* LiYS2 (R-3m): ML-HSE predicted band gap 2.91 eV